Estimates, from a fitted model

For each compound: ML-estimated coefficient of linear thermal expansion [10⁻⁶/K]; ML-estimated formation enthalpy [eV/atom]; ML-estimated compression modulus [GPa]; ML-estimated volume per atom [Å³ per atom]; ML-estimated Debye temperature θ_D [K]
Mo0.78Nb0.22 | 5.8 -0.09 244 16.0 420
DyFe2Ge | 12.4 -0.46 120 16.1 340
AgAs7S11 | 19.3 -0.16 20.7 23 200
RbSc3 | 21.9 0.01 21.5 36 200
HYb(MoO4)2 | 8.2 -2.4 89 12.8 360
MnTi0.9Cr0.1O3 | 8.6 -2.8 170 10.8 560
CrF6Zr | 1.9 -3.5 51 16.9 340
Na0.98Fe0.8Co0.2O2 | 10.9 -1.8 108 11.6 460
CoFeNiZn | 13.6 -0.14 155 11.9 360
Na5N2Cl3O16 | 38.9 -0.8 26.8 13.4 320
HfRh2Sn | 10.5 -0.9 189 16.4 300
B7Co2 | 7.8 -0.17 247 7.3 890
AsCa4N3Si | 11.8 -1.2 79 17.5 450
Gd2O8PbSi2 (C2/c, #15) | 7.8 -3.2 112 13.4 380
BiSe0.05S0.95 (R3m, #160) | 15.8 -0.31 42.5 27 170
HfO9Si2Sr3 | 8.6 -3.5 110 13.9 470
B6Gd4Mg4O19 | 8.3 -3.2 145 10.5 550
Cs0.97Bi0.03AlSiO4 | 10.9 -3.1 47.6 16.6 370
Mg2O3Zn | 11.4 -2.7 158 9.6 720
Re0.54Mo0.46 | 6.7 0.01 310 15.1 380
CrS3Sc (Pnma, #62) | 11.4 -1.5 72 18.3 380
NiO4Sc2 | 8.2 -3.1 179 11.3 560
Ti0.18Zr0.82 | 6.8 -0.05 91 22 270
Cu0.32Pd0.68 | 13.3 -0.08 174 13.9 290
La2Ce0.24Ti1.76O7 | 10.5 -3.6 155 12.4 460
CuO12Re2Sr4 | 11.4 -2.4 118 12.7 340
GeSi2 | 3.5 -0.06 89 21 500
OSr2Te | 15.6 -2.5 51 27 210
Zr0.08Sc0.92Al3 | 15.3 -0.48 89 17.3 590
Ba2GaNbO6 | 9.6 -3.0 159 13.1 460
In1.97Gd0.03O3 | 8.5 -1.9 180 12.9 420
Mn2O5Si | 7.5 -2.4 132 10.7 550